Estimates, from a fitted model

For each compound: ML-estimated volume modulus [GPa]; ML-estimated thermal conductivity [W/(m K)]
Li7Rh2S6 39, 2.57
CsCa2In2Cl11 14, 0.87
Rb3P7Pb2O21 34, 1.21
LuMg3Mn 55, 4.83
Na0.75Ca0.25Mg0.46Ti0.54Ge2O6 100, 2.32
SrTiF6 46, 2.02
Te1.53PdSe0.47 69, 17.0
ZrSb2O5 44, 2.23
CuPRh 170, 12.9
Si0.15Sn4.85Te4 32, 0.89
Eu5Fe3 26, 2.42
Os2C 410, 35.5
Co(BH4)2 20, 3.16
Gd3RhC4 (Immm) 140, 7.6
Ni4Sn2.23Sb9.77 80, 17.7
NaAs0.2P0.8O2 39, 1.90